Estimates from a network trained on simulations for real and hypothetical materials.

With ML-r²SCAN, we obtain for ordered CaIn2.5Ga0.5 [Pbam] an estimated bandgap energy of 0.0 eV.